Task: estimate the ML-r²SCAN+U result for Li2CeFeO4 [I-42m].
Answer: electron band mass 13 m0

Q: What does ML-r²SCAN give for WMo₇O₂₄ [R3, rhombohedral]?
A: The electron band mass is 1.7 m0.

Q: What does ML-r²SCAN give for GeSc4S8 [F-43m]?
A: The electron band mass is 0.25 m0.

Q: What does ML-r²SCAN, without spin-orbit coupling, over all directions give for Cd₄In₆Sb₁₂Te [I4̄3m, cubic]?
A: The electron band mass is 0.06 m0.

Task: estimate the ML-r²SCAN+U result for K₂NiNpO₆ [I4/mmm, tetragonal].
Answer: electron band mass 3 m0

Task: estimate the ML-r²SCAN+rVV10 result for Li₁₄Mn₂S₉ [P3̄, trigonal].
Answer: electron band mass 1.6 m0

Task: estimate the ML-r²SCAN+rVV10 result for Li₈NbAlAsO₉ [P1̄, triclinic].
Answer: electron band mass 3 m0

Q: What does ML-r²SCAN give for MgPdUO₆ [P312, trigonal]?
A: The electron band mass is 8 m0.

Q: What does ML-r²SCAN+rVV10 give for Li₂BiAsSe₄ [P1, triclinic]?
A: The electron band mass is 0.3 m0.

Q: What does ML-r²SCAN, without spin-orbit coupling give for Cs₂Cd₂O₃ [P2₁/m, monoclinic]?
A: The electron band mass is 0.3 m0.

Q: What does ML-r²SCAN+rVV10 give for Ba₃Ga₄Sn₆Se₃S₁₆ [P1, triclinic]?
A: The electron band mass is 1.1 m0.

Task: estimate the ML-r²SCAN+U result for Cs₂CoP₄O₁₂ [P2₁/c, monoclinic].
Answer: electron band mass 48 m0

Task: estimate the ML-r²SCAN result for BaPbZr2O6 [Pmc21].
Answer: electron band mass 0.7 m0

Task: estimate the ML-r²SCAN+rVV10 result for KNa₃Pt₂Se₆ [C2/m, monoclinic].
Answer: electron band mass 0.5 m0

Q: What does ML-r²SCAN+rVV10 give for MgSi₂B₂O₈ [P1̄, triclinic]?
A: The electron band mass is 0.6 m0.

Q: What does ML-r²SCAN give for LiZn₆IO₄F₁₂ [Pmmm, orthorhombic]?
A: The electron band mass is 0.7 m0.

Task: estimate the ML-r²SCAN+U result for U₂PuO₆ [Immm, orthorhombic].
Answer: electron band mass 5 m0

Task: estimate the ML-r²SCAN+rVV10 result for H₁₇C₂₂SNO₈ [P2₁/m, monoclinic].
Answer: electron band mass 7 m0

Task: estimate the ML-r²SCAN+rVV10 result for Sr3LiCdAsCl6 [Pmm2].
Answer: electron band mass 0.5 m0

Q: What does ML-r²SCAN+rVV10 give for Pb3Se2Br2 [C2/m]?
A: The electron band mass is 0.3 m0.

Task: estimate the ML-r²SCAN+rVV10 result for Li₄CdCl₆ [R3̄c, rhombohedral].
Answer: electron band mass 0.6 m0

Q: What does ML-r²SCAN give for CsAg2Na2ReO6 [C2/m]?
A: The electron band mass is 1.4 m0.

Q: What does ML-r²SCAN+rVV10 give for C₆H₁₆O₄NSn [P1̄, triclinic]?
A: The electron band mass is 1.8 m0.

Task: estimate the ML-r²SCAN+rVV10 result for C4H7LiO2 [P21/c].
Answer: electron band mass 4 m0

Q: What does ML-r²SCAN+rVV10 give for Lu3AlO6 [Cmc21]?
A: The electron band mass is 0.5 m0.

Task: estimate the ML-r²SCAN+rVV10 result for MgAsSeS₂ [C2/m, monoclinic].
Answer: electron band mass 0.5 m0

Task: estimate the ML-r²SCAN+rVV10 result for AgYS₂ [Pnma, orthorhombic].
Answer: electron band mass 0.8 m0

Q: What does ML-r²SCAN give for Sr2SnO4 [P-62m]?
A: The electron band mass is 0.4 m0.

Q: What does ML-r²SCAN+rVV10 give for KMnBi [P4/nmm]?
A: The electron band mass is 0.4 m0.

Q: What does ML-r²SCAN+U give for SrBiAlO₄ [P2₁/m, monoclinic]?
A: The electron band mass is 1.0 m0.

Task: estimate the ML-r²SCAN+rVV10 result for Cs₆Au₂Br₃Cl [C2/m, monoclinic].
Answer: electron band mass 0.7 m0

Q: What does ML-HSE06 with spin-orbit coupling where it matters give for ZrTi₃Sn₄O₁₆ [Pc, monoclinic]?
A: The electron band mass is 1.3 m0.